Surrogate-model predictions

P21/c La2SiO5(100) on P42/nmc HfO2(001)
functional: estimated r²SCAN+rVV10
work of separation: 1.56 J/m²

rock-salt LiF(100)/cubic MgAl2O4(110)
functional: estimated r²SCAN+rVV10
work of separation: 0.58 J/m²

rhombohedral KNdTe2(10-11)/tetragonal La2Pd2O5(100)
functional: estimated r²SCAN+rVV10
work of separation: 0.91 J/m²

tetragonal TiH2(101)/orthorhombic NiSi(001)
functional: estimated r²SCAN+rVV10
work of separation: 2.67 J/m²

Cu3Au-type PaIr3(100)/cubic ZrN(100)
functional: estimated r²SCAN+rVV10
work of separation: 3.43 J/m²

Cmcm AgCuS(110) on Fd-3m Co3O4(100)
functional: estimated r²SCAN+rVV10
work of separation: 1.68 J/m²

pyrite-type CuS2(110)/Pu2C3-type Y2C3(110)
functional: estimated r²SCAN+rVV10
work of separation: 3.24 J/m²

Cmcm YGe(001) on Pna21 CdP2(100)
functional: estimated r²SCAN+rVV10
remark: this method failed a lab check: work of separation
work of separation: 1.28 J/m²

cubic PdCu3(111)/rhombohedral Ni3C(01-12)
functional: estimated r²SCAN+rVV10
work of separation: 3.87 J/m²

orthorhombic Ba3P4(010)/orthorhombic Li2PdO2(001)
functional: estimated r²SCAN+rVV10
work of separation: 0.73 J/m²

cubic TaC(100)/orthorhombic Cu3Ge(001)
functional: estimated r²SCAN+rVV10
work of separation: 1.93 J/m²

I4/mcm Zr2Ni(110) on P63/mmc Ru(0001)
functional: estimated r²SCAN+rVV10
work of separation: 4.87 J/m²

hexagonal TiB2(0001)/trigonal Ti3O(10-10)
functional: estimated r²SCAN+rVV10
work of separation: 5.12 J/m²

cubic LaSb(100)/hexagonal WS2(0001)
functional: estimated r²SCAN+rVV10
remark: this method failed a lab check: work of separation
work of separation: 0.39 J/m²

bcc Li(100)/orthorhombic Ag3Sn(100)
functional: estimated r²SCAN+rVV10
work of separation: 1.56 J/m²

tetragonal PbTiO3(100)/β-ThCl4(101)
functional: estimated r²SCAN+rVV10
work of separation: 0.55 J/m²

Ag(111)/Pd2Si(0001)
functional: estimated r²SCAN+rVV10
remark: this method has passed no lab check, and failed one on pairs that react
work of separation: 2.29 J/m²

P42/mnm CrO2(100) on Pm-3m TiRu(100)
functional: estimated r²SCAN+rVV10
work of separation: 4.45 J/m²

perovskite CaSnO3(001)/cubic Li2S(110)
functional: estimated r²SCAN+rVV10
work of separation: 1.35 J/m²

cubic SrHg(110)/cubic HfC(100)
functional: estimated r²SCAN+rVV10
work of separation: 1.51 J/m²

tetragonal ZrAl3(101)/hexagonal Ti2InN(0001)
functional: estimated r²SCAN+rVV10
work of separation: 3.69 J/m²

antiperovskite Ti3AlN(110)/orthorhombic Sr2SnS4(100)
functional: estimated r²SCAN+rVV10
remark: this method failed a lab check: work of separation
work of separation: 1.8 J/m²

fcc Pb(111)/β-YSF(0001)
functional: estimated r²SCAN+rVV10
remark: this method failed a lab check: work of separation
work of separation: 0.38 J/m²

Ir(001)/layered boron nitride-type BN(0001)
functional: estimated r²SCAN+rVV10
remark: this method failed its lab check
work of separation: 0.57 J/m²